Estimated by a model fitted to DFT

Q: What does ML-estimated HSE06 give for the Cl_O-Ge_Al pair in α-Al2O3?
A: The binding energy (positive if they attract) (Fermi level at mid-gap) is -0.36 eV.

Q: What does estimated HSE06 give for Si occupying one B site and Fe on the B sublattice on neighbouring sites in h-BN?
A: The binding energy (positive if they attract) (between neutral defects) is 1.67 eV.

Task: estimate the ML-predicted HSE06 result for a single C interstitial with an extra O atom between lattice sites as its nearest neighbour in wurtzite AlN.
Answer: binding energy evaluated at the valence band's top 0.79 eV

Q: What does ML-HSE06 give for the Ge_Ga-Mn_i complex in β-Ga2O3 (space group C2/m)?
A: The pair binding energy (Ge_Ga(+1) + Mn_i(+2) → Ge_Ga–Mn_i(+3)) is -0.85 eV.